Machine-learning estimates, not calculations

{"compound": "WSi2 (001)/SrZrN2 (10-14) junction", "method": "estimated r2SCAN+rVV10", "remark": "this method failed a lab check: work of separation", "interface separation energy [J/m2]": 1.3}
{"compound": "Cr3C (010)/Ta2C (10-10) junction", "method": "estimated r2SCAN+rVV10", "interface separation energy [J/m2]": 6.8}
{"compound": "Ta (110)/SmSI (0001) junction", "method": "estimated r2SCAN+rVV10", "remark": "this method failed a lab check: work of separation", "interface separation energy [J/m2]": 0.8}
{"compound": "I4/mmm SrGa4(112) on F-43m ZnTe(100)", "method": "estimated r2SCAN+rVV10", "remark": "this method failed a lab check: work of separation", "interface separation energy [J/m2]": 0.9}
{"compound": "Ba2Nb5O9 (001)/TaRu (110) junction", "method": "estimated r2SCAN+rVV10", "interface separation energy [J/m2]": 2.5}
{"compound": "Fd-3m Bi2Ru2O7(100) on P213 CoSi(100)", "method": "estimated r2SCAN+rVV10", "interface separation energy [J/m2]": 1.9}
{"compound": "TlI (010)/AlF3 (01-12) junction", "method": "estimated r2SCAN+rVV10", "interface separation energy [J/m2]": 0.2}
{"compound": "Pm-3m LuMg(100) on P63/mmc Zr(0001)", "method": "estimated r2SCAN+rVV10", "interface separation energy [J/m2]": 2.8}
{"compound": "NdCd (111)/Li3P (0001) junction", "method": "estimated r2SCAN+rVV10", "remark": "this method failed a lab check: work of separation", "interface separation energy [J/m2]": 1.1}
{"compound": "P-3m1 CaZn2P2(0001) on Pmn21 Cu2HgSiS4(110)", "method": "estimated r2SCAN+rVV10", "interface separation energy [J/m2]": 0.5}
{"compound": "P4/mbm V3B2(201) on Fm-3m PtSn2(110)", "method": "estimated r2SCAN+rVV10", "interface separation energy [J/m2]": 2.6}
{"compound": "Ca2Sn (001)/tetragonal PbTiO3 (100) junction", "method": "estimated r2SCAN+rVV10", "interface separation energy [J/m2]": 1.9}
{"compound": "MgTe (10-10)/ZnCO3 (10-14) junction", "method": "estimated r2SCAN+rVV10", "interface separation energy [J/m2]": 0.7}
{"compound": "Y3Ge5 (010)/Fe (110) junction", "method": "estimated r2SCAN+rVV10", "interface separation energy [J/m2]": 2.9}
{"compound": "SmRh (100)/BAs (110) junction", "method": "estimated r2SCAN+rVV10", "remark": "this method failed a lab check: work of separation", "interface separation energy [J/m2]": 3}
{"compound": "P63/mmc Ta2AlC(0001) on R-3 SbI3(0001)", "method": "estimated r2SCAN+rVV10", "remark": "this method failed a lab check: work of separation", "interface separation energy [J/m2]": 1.5}
{"compound": "Pd4Se (100)/CaPdF6 (01-12) junction", "method": "estimated r2SCAN+rVV10", "remark": "this method failed a lab check: work of separation", "interface separation energy [J/m2]": 1.2}
{"compound": "Fd-3m PrPt2(110) on I-42m Cu2CdGeSe4(001)", "method": "estimated r2SCAN+rVV10", "remark": "this method failed a lab check: work of separation", "interface separation energy [J/m2]": 1.9}
{"compound": "Ag (111)/TaAs2 (20-1) junction", "method": "estimated r2SCAN+rVV10", "interface separation energy [J/m2]": 1.8}
{"compound": "MgMoN2 (0001)/ZnO (11-20) junction", "method": "estimated r2SCAN+rVV10", "interface separation energy [J/m2]": 2.3}
{"compound": "TiGe2 (001)/ZnV2O6 (10-1) junction", "method": "estimated r2SCAN+rVV10", "remark": "this method failed a lab check: work of separation", "interface separation energy [J/m2]": 1.5}
{"compound": "TaTe2 (20-1)/V3Si (111) junction", "method": "estimated r2SCAN+rVV10", "interface separation energy [J/m2]": 2.4}
{"compound": "Pnma GeSe(100) on P63mc CdSe(11-20)", "method": "estimated r2SCAN+rVV10", "interface separation energy [J/m2]": 0.3}
{"compound": "Co2B (211)/NaInSe2 (10-14) junction", "method": "estimated r2SCAN+rVV10", "remark": "this method failed a lab check: work of separation", "interface separation energy [J/m2]": 1.3}
{"compound": "CaMg2As2 (0001)/BaMg2Sb2 (0001) junction", "method": "estimated r2SCAN+rVV10", "interface separation energy [J/m2]": 0.9}
{"compound": "Ru (10-11)/ErMg (100) junction", "method": "estimated r2SCAN+rVV10", "interface separation energy [J/m2]": 3.9}
{"compound": "tetragonal HfO2 (001)/CdAs2O6 (10-12) junction", "method": "estimated r2SCAN+rVV10", "interface separation energy [J/m2]": 1.2}
{"compound": "ScGe2 (021)/MgGeO3 (110) junction", "method": "estimated r2SCAN+rVV10", "remark": "this method failed a lab check: work of separation", "interface separation energy [J/m2]": 1}
{"compound": "anti-anatase-type Mo2N (001)/CoAl (110) interface", "method": "estimated r2SCAN+rVV10", "remark": "this method has passed no lab check, and failed one on pairs that react", "work of interfacial separation per unit area [J/m2]": 3.5}
{"compound": "Ag (111)/PdCoO2 (01-15) junction", "method": "estimated r2SCAN+rVV10", "interface separation energy [J/m2]": 2.2}
{"compound": "HfB2 (11-20)/Rh (100) junction", "method": "estimated r2SCAN+rVV10", "interface separation energy [J/m2]": 5.4}
{"compound": "lithium metasilicate-type Li2SiO3 (100)/Cr (110) interface", "method": "estimated r2SCAN+rVV10", "remark": "this method failed a lab check: a work of adhesion's change between two substrates", "work of interfacial separation per unit area [J/m2]": 0.7}